These calculated values have been blurred a little, so none is exact.

With the approximate HSE06 functional, the binding energy Eb (positive means attraction) for neutral defects for silicon at a substitutional site paired with an oxygen interstitial defect (Si_Ge–O_i) in alpha-Ge works out to 0.89 eV.
For a PdS2/WSe2 heterobilayer, we find the approximate r2SCAN+rVV10 with HSE06 band edges conduction-band edge of PdS2 above that of WSe2 to be -0.22 eV.
For the energy change on segregation from the bulk for As for Si in plane 2 (site 4, with 4 Si as neighbours) at a contact of amorphous Pt0.50Si0.50 on Si, sample 2, the approximate HSE06 with spin–orbit coupling value is -1.1 eV.
For carbon on the nitrogen site paired with sulfur on the nitrogen site (C_N–S_N) in wurtzite GaN (P63mc, hexagonal), approximate r2SCAN gives the lowest energy found relative to the nearest-neighbour configuration for defects 4.5 Å apart in charge state 0 as about -0.11 eV.
The approximate HSE06 prediction for the ΔE (substituting for Ga in bulk In0.5Ga0.5As, relative to the main interface site) of a substitutional Zn impurity (Ga or In site) at the In0.5Ga0.5As/InP(001) interface (impurity sheet density 1.43×10¹⁴ cm⁻²) is 0.00 eV.
The entry for magnesium on the titanium site paired with magnesium on the titanium site (Mg_Ti–Mg_Ti) in rutile TiO2 (remark: sensitive to the host's soft mode; the host may rearrange around Mg_Ti–Mg_Ti(0); Mg_Ti–Mg_Ti(-4) may not be converged) records the approximate HSE06 (-4/0) CTL below the CBM as about 2.91 eV.
At the approximate HSE06 level, the segregation energy E_seg from the Si0.5Ge0.5 interior for O as an interstitial at the interface of Si0.5Ge0.5 on Si(110) (1.19×10¹⁴ per cm²) (remark: the alloy is an ordered stand-in) is about 0.09 eV.
For the binding energy Eb (positive means attraction) for neutral defects of phosphorus on the nitrogen site paired with a gallium monovacancy (P_N–V_Ga) in wurtzite GaN (remark: P_N–v_Ga(0) can rearrange into a lower defect; P_N–v_Ga can rearrange into a lower defect), approximate HSE06 yields 2.17 eV.
Q: What is the approximate HSE06 binding energy Eb (positive means attraction) for neutral defects for barium on the hafnium site paired with indium on the hafnium site (Ba_Hf–In_Hf) in monoclinic HfO2 (remark: the host may rearrange around Ba_Hf–In_Hf(0); the host may rearrange around Ba_Hf(0))? A: 1.2 eV.
Using approximate HSE06, we find that the binding energy Eb (positive means attraction) for neutral defects for tin on the gallium site paired with tin on the gallium site (Sn_Ga–Sn_Ga) in wurtzite GaN (P63mc, hexagonal) is about -0.47 eV.
In the approximate HSE06 description of N on O's site next to a vacancy of Ga in InGaZnO4 (P2/m, an ordered alloy) (remark: the host may rearrange around N_O–v_Ga(+2)), the metastable (+2/+3) CTL below the CBM is about 2.9 eV.
The approximate r2SCAN result for the Gibbs free energy of grain boundary segregation of Cu in W at 450 K is about -1.19 eV.
For a system consisting of the InxAl1−xSb (x = 0.625)–InxAl1−xSb (x = 0.4375) heterointerface, pseudomorphic on In0.625Al0.375Sb(001), the approximate HSE06 with spin–orbit coupling valence-band edge of In0.625Al0.375Sb above that of In0.4375Al0.5625Sb is about 0.0 eV.
The short answer is that the approximate r2SCAN+rVV10 with HSE06 band edges valence-band edge of HfNBr above that of TeO2 for a TeO2/HfNBr heterobilayer (remark: this method failed a lab check: barrier for holes) is -0.39 eV.
Note that the approximate r2SCAN (Ansatz, on a learned potential's structure, mesh ang: 32) E_seg per defect for the S-decorated Σ11(332) boundary in Mo (interstitial position 2) is -2.54 eV.
Our approximate HSE06 estimate of the (+1/+2) CTL above the VBM for nitrogen on the oxygen site paired with yttrium on the hafnium site (N_O–Y_Hf) in ordered Hf0.5Zr0.5O2 (Pc, monoclinic, ordered alloy structure) (remark: N_O–Y_Hf(+1) is lower with its parts further apart) is about 1.25 eV.
With approximate r2SCAN (VASP, relaxed), the energy change on segregation from the bulk for the Si/amorphous Hf0.50Si0.50 interface (sample 4) with S in place of Si at site 3 of layer 1 (neighboring atoms: 1 Hf and 4 Si) is about -1.46 eV.
